Properties predicted by machine learning for materials that may not exist

Task: estimate the ML-r²SCAN result for a CoTc gate on a-HfO2, with 4.5 O/nm² at the interface (remark: a learned potential made the glass).
Answer: rigid work of separation 2.7 J/m²

Q: What does ML-r²SCAN give for Sn3Pt on amorphous HfO2 (remark: a learned potential made the glass)?
A: The rigid work of separation is 0.5 J/m².

Q: What does ML-r²SCAN give for a Fe3Ta gate on a-Al2O3 (remark: a learned potential made the glass)?
A: The rigid work of separation is 2.5 J/m².

Q: What does ML-r²SCAN give for a RuSn gate on a-HfSiO4 (remark: a learned potential made the glass)?
A: The rigid work of separation is 0.2 J/m².

Q: What does ML-r²SCAN give for crystalline TiIr on amorphous SiO2 (remark: a learned potential made the glass)?
A: The rigid work of separation is 2.5 J/m².

Q: What does ML-r²SCAN give for a Zr3Y gate on a-HfO2 (remark: a learned potential made the glass)?
A: The rigid work of separation is 3.6 J/m².

Task: estimate the ML-r²SCAN result for Re3Ru on amorphous SiO2 (remark: a learned potential made the glass).
Answer: rigid work of separation 1.1 J/m²

Q: What does ML-r²SCAN give for an AuSi gate on a-HfO2 (remark: a learned potential made the glass)?
A: The rigid work of separation is 1.7 J/m².